ML-DD-RSH-CAM gives a vacant P site in tetragonal BeCdSi₂P₄ [I4̄] (remark: further charges may be stable) a trap level E_t − E_v (0/-) of 1.18 eV. ML-HSE06 gives an I-for-S substitution in monoclinic Mg₃Se₂S [Cc] (remark: further charges may be stable) a trap level E_t − E_v (0/-) of 3.90 eV.